Rough figures, taken from calculations and perturbed at random.

Approximate HSE06 | the complex formed by a substitutional lanthanum impurity at the zirconium site and a substitutional carbon impurity at the oxygen site in monoclinic ZrO2 (P2_1/c) (remark: the host may rearrange around C_O–La_Zr(+5); C_O–La_Zr(+5) may not be converged) | metastable (+5/+4) thermodynamic transition level above the valence band edge | about 3.11 eV
In the approximate HSE06 description of Ba on Hf's site next to F on O's site in monoclinic HfO2 (P21/c), the metastable (-2/-3) thermodynamic transition level above the valence band edge is 5.9 eV.
Based on approximate HSE06, the metastable (+4/+3) thermodynamic transition level above the valence band edge for the complex formed by a substitutional tungsten impurity at the hafnium site and a substitutional carbon impurity at the oxygen site in monoclinic HfO2 (remark: the host may rearrange around C_O–W_Hf(+4); C_O–W_Hf can rearrange into a lower defect) is estimated at about 1.7 eV.
With approximate HSE06, the metastable (+4/+3) thermodynamic transition level above the valence band edge for a substitutional sulfur impurity at the oxygen site in bixbyite In2O3 (Ia-3) (remark: the host may rearrange around S_O(+4); S_O(+4) may not be converged) is 2.29 eV.
As for the complex formed by an oxygen vacancy and a substitutional hafnium impurity at the gallium site in β-Ga2O3 (C2/m) (remark: Hf_Ga–v_O(+3) has rearranged away from the named sites), the metastable (+3/+2) thermodynamic transition level above the valence band edge with approximate r²SCAN comes out at 2.1 eV.
Approximate r²SCAN metastable (+2/+1) thermodynamic transition level above the valence band edge for N on O's site next to N on O's site in rutile GeO2 (P42/mnm): about 1.1 eV.
[approximate PBE0] The metastable (+1/0) thermodynamic transition level above the valence band edge for the complex formed by a substitutional fluorine impurity at the oxygen site and a substitutional fluorine impurity at the oxygen site in cubic Sc2O3 (Ia-3) is about 6.27 eV.
With approximate HSE06, the metastable (-1/-2) thermodynamic transition level above the valence band edge for the complex formed by an yttrium vacancy and a substitutional aluminum impurity at the yttrium site in cubic Y2O3 (Ia-3) (remark: the host may rearrange around Al_Y–v_Y(-1)) is 2.3 eV.
Note on an arsenic vacancy in zinc-blende AlAs (F-43m): metastable (+2/+1) thermodynamic transition level above the valence band edge with approximate HSE06 is 0.3 eV.
When the complex formed by a zirconium vacancy and a substitutional niobium impurity at the zirconium site in monoclinic ZrO2 (P2_1/c) is treated with approximate r²SCAN, the metastable (-2/-3) thermodynamic transition level above the valence band edge is 0.2 eV.
Going by approximate HSE06, the metastable (+5/+4) thermodynamic transition level above the valence band edge for the complex formed by interstitial lithium and a substitutional sulfur impurity at the oxygen site in monoclinic Ga2O3 (remark: S_O–Li_i(+5) may not be converged) should be 1.6 eV.
Going by approximate HSE06, the metastable (+4/+3) thermodynamic transition level above the valence band edge for a substitutional nitrogen impurity at the oxygen site in zircon-type ZrSiO4 (remark: the host may rearrange around N_O(+4)) should be 1.43 eV.
The metastable (-1/-2) thermodynamic transition level above the valence band edge obtained with approximate r²SCAN for the complex formed by interstitial hydrogen and a substitutional lanthanum impurity at the zirconium site in hafnium zirconium oxide (HfZrO4) (Pc, modeled as an ordered alloy) is 2.00 eV.
In approximate r²SCAN, the metastable (-1/-2) thermodynamic transition level above the valence band edge associated with Al on Si's site next to Al on Si's site in ZrSiO4 (I41/amd) is 0.4 eV.
Estimated metastable (+2/+1) thermodynamic transition level above the valence band edge for the complex formed by a sulfur vacancy and a substitutional chlorine impurity at the sulfur site in zinc-blende ZnS (F-43m) (approximate HSE06): 0.6 eV.
The predicted metastable (-2/-3) thermodynamic transition level above the valence band edge for Nb on Ti's site next to a vacancy of Ti in anatase TiO2 (I41/amd), using approximate r²SCAN, is about 1.1 eV.
